crystal; space group; case; method; remark; result
double perovskite Sr2ZnMoO6; I4/m; Gd_{Sr} defect; ML-r2SCAN with HSE06 band edges; "further charges may be stable; 4f levels left out"; (+/0) level relative to the valence band maximum 3.08 eV
Zr2MnAl3SbSe12; Pm; -; ML-HSE; -; predicted band gap E_g 0.77 eV
CoNbS2 (110); Pnma; -; ML-r²SCAN; -; vacuum work function 4.66 eV
Ta2PdSe4S2; C2/m; -; ML-r²SCAN; -; bulk modulus 35.4 GPa
Sr3CaCr2Sb2O12 (-111); P-1; -; ML-r2SCAN+U+rVV10; -; surface energy per unit area 1.65 J m-2
Pr2HoSi2; P4/mbm; -; ML-r²SCAN; -; free-carrier plasma frequency 2.40 eV
K3Na3MgF8; R-3m; -; ML-r2SCAN+rVV10; -; electron effective mass 0.59 m₀
WRe3C2 (0001); P-6m2; -; ML-r²SCAN; -; r2SCAN-calculated fluorine adsorption energy ΔE_F -1.34 eV
Ti2Pt2GaBi (213); I-42d; -; ML-r²SCAN; -; surface energy per unit area 1.63 J m-2
GaSiOF5; P1; -; ML-r2SCAN, quasi-harmonic to first order; -; r²SCAN orientation-averaged coefficient of linear thermal expansion at room temperature 18.2 ×10⁻⁶ K⁻¹
ScCoPd (10-10); P-62m; -; ML-r²SCAN; -; surface energy per unit area 1.71 J m-2
Ge(SO3)2; P21/c; Ga_{Ge} defect; ML-HSE; further charges may be stable; (0/-) level relative to the valence band maximum 1.47 eV
amorphous Te42Ge13Zr6S39; -; -; ML-r2SCAN+rVV10; a learned potential made the glass; Young's modulus E 19.6 GPa
cupric oxide (21-30); P63mc; -; an ML model of the study of adsorption in HSE06 (starting from r2SCAN's structures); -; CO adsorption energy (HSE06) -0.76 eV
ScB2(0001) on a CaB2O4(101) substrate; -; -; ML-r2SCAN+rVV10; this method failed a lab check; interfacial work of separation 1.26 J m-2
PtCl2·2H2O; C2/m; -; ML-r2SCAN+U+rVV10; -; hole effective mass 2.17 m₀